Approximate values: calculated results with some random noise added.

The approximate r²SCAN prediction for the ε(1+/0) − E_v of P at a substitutional site paired with As at a substitutional site in Ge is about 0.1 eV.
Our approximate HSE06 estimate of the migration barrier E_m in the [0 0 1] direction for Cr(i) migration in rutile TiO2 (q=+3, unpaired electrons: 3) (remark: By the program's test, r2SCAN's top is a crossing of two electronic states, and not a smooth saddle) is about 1.98 eV.
The entry for Si-site Hf paired with Si-site Hf in beta-Si3N4 records the approximate HSE06 E_c − ε(1-/2-) as 1.17 eV.
Checked the approximate HSE06 metastable ε(1-/2-) − E_v for F-site O paired with Ca-site La in CaF2 (Fm-3m, No. 225) (remark: the host may rearrange around La_Ca–O_F(-2)) and got about 9.4 eV.
The short answer is that the approximate HSE06 binding energy of the complex (Fermi level at the valence band maximum, positive if bound) for interstitial O paired with a H interstitial defect in alpha-quartz SiO2 (P3_221, No. 154) is about -0.69 eV.
For reference, the approximate HSE06 binding energy of the complex ((C(Si)–F(i)) (q = +1) from C(Si) (q = 0) + F(i) (q = +1), positive if bound) for a F interstitial defect paired with a C antisite on the Si site in 4H-SiC (remark: the host may rearrange around C_Si–F_i(+1); C_Si–F_i can rearrange into a lower defect) is 1.36 eV.
According to approximate r2SCAN+rVV10, the ideal work of separation for Fm-3m Ac(111) covered by C2/m Ni3Sn4(20-1) equals 2.12 J m-2.
If approximate r2SCAN+rVV10 is used for Fm-3m Al(100) covered by Pm-3m Cu3Au(100), the resulting ideal work of separation is about 3.95 J m-2.
In approximate r²SCAN, the impurity segregation energy (interface minus bulk AlN) associated with Be incorporated on Al or Ga sites at the AlN/GaN(0001) heterojunction interface (impurity sheet density 2.85×10¹⁴ cm⁻²) is -0.46 eV.
